Estimates, from a fitted model

For each compound: ML-estimated volume per atom [Å³]; ML-estimated melting temperature T_m [K]; ML-estimated Debye temperature θ_D [kelvins]; ML-estimated thermal conductivity [W/(cm K)]; ML-estimated bulk modulus [gigapascals]
KBaHo<sub>2</sub>O<sub>4</sub>, 16.52 2254 350 0.068 98
Ge3SnH7SBrO, 16.42 468 190 0.0124 13.8
B<sub>2</sub>RuLa, 14.02 2031 390 0.069 155
Sr<sub>3.92</sub>Ba<sub>0.08</sub>Fe<sub>6</sub>O<sub>13</sub>, 14.20 1816 400 0.0409 96
MnH6C6AgO2, 11.00 589 270 0.0182 22.6
Zn<sub>3</sub>P<sub>4</sub>O<sub>6</sub>F<sub>6</sub>, 13.98 655 310 0.0215 31.9
Eu<sub>6</sub>TcP<sub>2</sub>H<sub>18</sub>Br<sub>2</sub>, 13.67 901 270 0.0249 29.7
Au<sub>16</sub>H<sub>26</sub>MnF<sub>12</sub>Cl<sub>2</sub>O<sub>3</sub>, 12.69 517 160 0.0114 30.0
SbTe, 31.7 846 170 0.0105 38.0
LaSb<sub>1.7</sub>As<sub>0.3</sub>, 28.8 1503 220 0.059 58
P<sub>0.57</sub>RbSb<sub>0.43</sub>Zn, 29.3 1093 240 0.0221 31.9
RbLaMnSe<sub>3</sub>, 30.7 1390 180 0.0106 27.4
Fe<sub>5</sub>TeP<sub>5</sub>, 13.30 1426 560 0.054 148
dysprosium disulfide (DyS<sub>2</sub>) (P6/mmm), 19.81 1875 310 0.0248 89
RbAg2LaAs2O8, 15.30 1261 280 0.0101 67
NdAs4HO12, 12.75 1100 380 0.0308 72